Surrogate-model predictions

estimated HSE06 run on HfO2 [#29], pair made of substitutional W on the Hf site and substitutional S on the O site finished: pair binding energy ((S_{O}-W_{Hf})^2+ from S_{O}^0 + W_{Hf}^2+, energy cost of separating the pair) = 0.88 eV
ML-estimated HSE06 run on zinc-blende Si0.5Ge0.5, pair made of interstitial Li and substitutional N on the Ge site, an ordered alloy finished: pair binding energy (Fermi level at the valence band maximum, energy cost of separating the pair) = -0.09 eV
estimated HSE06 run on diamond cubic Si, pair made of a substitutional Cl atom and a substitutional B atom finished: pair binding energy ((B_{Si}-Cl_{Si})^2+ from B_{Si}^- + Cl_{Si}^3+, energy cost of separating the pair) = 1.38 eV
ML-r2SCAN run on zinc-blende GaAs, Re diffusing interstitially, net charge 0 finished: migration barrier = 0.95 eV
ML-estimated HSE06 run on SiO2 [P3221], As migration by the vacancy mechanism, α-quartz, on O's site, paired with a vacancy of O, charge -1 finished: migration barrier = 4.92 eV
surrogate HSE06 run on beta-Ga2O3, pair made of interstitial Cu and substitutional Si on the Ga site finished: pair binding energy (neutral defects, energy cost of separating the pair) = 0.7 eV
ML-estimated HSE06 run on wurtzite GaN [P63mc], La on Ga's site next to O on N's site finished: pair binding energy ((La_{Ga}-O_{N})^+ from La_{Ga}^0 + O_{N}^+, energy cost of separating the pair) = 0.56 eV
ML-predicted HSE06 run on hexagonal La2O3 [P-3m1], Mg on La's site next to N on O's site finished: pair binding energy ((Mg_{La}-N_{O})^6+ from Mg_{La}^+ + N_{O}^5+, energy cost of separating the pair) = 2.3 eV
surrogate HSE06 run on monoclinic ZrO2 [P21/c], Ba on Zr's site next to F on O's site finished: pair binding energy (Fermi level in the middle of the gap, energy cost of separating the pair) = 0.9 eV
ML-estimated HSE06 run on wurtzite AlN [P63mc], B on Al's site next to Cl on N's site (remark: shallow levels aren't counted) finished: E(2+/+) - E_VBM = 4.57 eV
ML-predicted HSE06 run on diamond-cubic Ge, pair made of a substitutional O atom and a substitutional Ga atom finished: pair binding energy (neutral defects, energy cost of separating the pair) = 1.3 eV
ML-predicted HSE06 run on BN [#216], pair made of interstitial Li and substitutional Cl on the N site (remark: shallow levels aren't counted) finished: E(3+/+) - E_VBM = 3.22 eV
ML-HSE06 run on rock-salt MgO, pair made of interstitial Cr and substitutional F on the O site finished: pair binding energy ((F_{O}-Cr_{i})^0 from F_{O}^+ + Cr_{i}^0 + e⁻, energy cost of separating the pair) = 0.69 eV
ML-estimated HSE06 run on SiC [P63mc], Zr migration by the vacancy mechanism, 4H, on Si's site, paired with a vacancy of Si, charge -2 finished: migration barrier = 3.69 eV
ML-estimated HSE06 run on cubic InP [#216], pair made of substitutional As on the In site and substitutional As on the In site (remark: shallow levels aren't counted) finished: E(2+/+) - E_VBM = 0.89 eV
surrogate HSE06 run on corundum (Al2O3), pair made of substitutional Fe on the Al site and substitutional Cl on the O site (remark: shallow levels aren't counted) finished: E(+/0) - E_VBM = 3.59 eV